Estimates for ideal, clean interfaces

According to ML-estimated r2SCAN+rVV10, L12 HfIr3 (111) with an α2-Ti3Al (0001) overlayer has a work of separation of 5.79 J m⁻².
According to ML-estimated r2SCAN+rVV10, cubic GaAs (100) with a trigonal ZrTe2 (0001) overlayer (remark: this method failed a lab check: work of separation) has a work of separation of 0.33 J m⁻².
According to ML-estimated r2SCAN+rVV10, cubic SrF2 (111) with a bcc Cs (110) overlayer (remark: this method failed a lab check: work of separation) has a work of separation of 0.22 J m⁻².
According to ML-estimated r2SCAN+rVV10, TiO2 (110) (P4_2/mnm) with a hexagonal WC (11-20) overlayer (remark: this method failed a lab check: work of separation) has a work of separation of 2.02 J m⁻².
According to ML-estimated r2SCAN+rVV10, hexagonal VP (10-10) with a hexagonal Pt2Ge (10-11) overlayer has a work of separation of 2.54 J m⁻².
According to ML-estimated r2SCAN+rVV10, hexagonal LaCu2 (10-11) with a cubic NdSe (100) overlayer has a work of separation of 1.33 J m⁻².
According to ML-estimated r2SCAN+rVV10, Fd-3m LaPt2(100) on Fm-3m CsH(100) (remark: this method failed a lab check: work of separation) has a work of separation of 1.01 J m⁻².
At the ML-estimated r2SCAN+rVV10 level, bcc Li (110) with an orthorhombic FeAl3Si2 (110) overlayer shows a work of separation of 1.76 J m⁻².
According to ML-estimated r2SCAN+rVV10, cubic Co2MnSi (111) with a rhombohedral LiPb (01-12) overlayer has a work of separation of 2.34 J m⁻².
At the ML-estimated r2SCAN+rVV10 level, P-4m2 AlInAs2(100) [zincblende (110)] on I4/mmm Ba2ZrO4(001) shows a work of separation of 0.59 J m⁻².
According to ML-estimated r2SCAN+rVV10, orthorhombic GeS (100) with an orthorhombic YSi (001) overlayer (remark: this method failed a lab check: work of separation) has a work of separation of 0.99 J m⁻².
According to ML-estimated r2SCAN+rVV10, cubic AlP (111)B with a hexagonal La (0001) overlayer (remark: this method failed a lab check: work of separation) has a work of separation of 2.41 J m⁻².
At the ML-estimated r2SCAN+rVV10 level, P6/mmm YCu5(0001) on P63/mmc Ti3Al(0001) shows a work of separation of 4.04 J m⁻².
At the ML-estimated r2SCAN+rVV10 level, cubic Fe4N (100) with an anti-ThCr2Si2-type Gd2BiO2 (101) overlayer shows a work of separation of 2.37 J m⁻².
At the ML-estimated r2SCAN+rVV10 level, monoclinic ZnWO4 (110) with an α-Ti2Se (010) overlayer (remark: this method failed a lab check: work of separation) shows a work of separation of 2.6 J m⁻².
According to ML-estimated r2SCAN+rVV10, F-43m SiC(110) on Pm-3m CsAu(110) has a work of separation of 1.2 J m⁻².